Estimates for ideal, clean interfaces

Crystal  Method  Remark  Work of separation W_sep [J/m^2]
Pb(001)/YAlO₃(100) interface  ML-predicted r²SCAN+rVV10  this method failed a lab check: a work of adhesion's change between two substrates  0.6
cubic ThN(111)/tetragonal RbAlF₄(100)  ML-predicted r²SCAN+rVV10  this method failed a lab check: work of separation  0.8
monoclinic Co₂Al₉(001)/hexagonal Zn(0001)  ML-predicted r²SCAN+rVV10  -  2
monoclinic Pt₃Si(101̄)/MgCu2-type YPt₂(100)  ML-predicted r²SCAN+rVV10  -  3.8